In3CuAs4P2Pd2Se18 (R-3) was studied in ML-r²SCAN, where its electronic permittivity equals 9.4.

The (110) facet of TaSmBa2O6 (Fm-3m) (from the bulk band edges) was studied in ML-r²SCAN (remark: 4f levels left out), where its ionization energy equals 5.73 eV.

ErLuTlCu3Se5 (Pc) was studied in ML-r²SCAN, where its hole mass equals 0.86 m_e.

Within ML-r2SCAN+rVV10, RbPd2Sb2 (C2/m) is found to have a shear modulus of 15.9 GPa.

Pnnm OsP2(010) on R-3m NaHoS2(10-11) was studied in ML-r2SCAN+rVV10 with HSE06 band edges (remark: 4f levels left out), where its valence offset (film less substrate) equals 0.71 eV.

Within ML-r²SCAN, La6RhIr2N (R3) is found to have a shear modulus of 17.8 GPa.

Within ML-HSE06+SOC, Al0.75Ga0.25Sb/InAs0.6875P0.3125 on InAs(001) (remark: this method failed a lab check) is found to have a hole barrier from the first layer into the second of 0.41 eV.

Within ML-r2SCAN+U, FeLaO4 (I41md) (remark: without LO-TO splitting) is found to have a highest zone-center phonon frequency of 702 cm-1.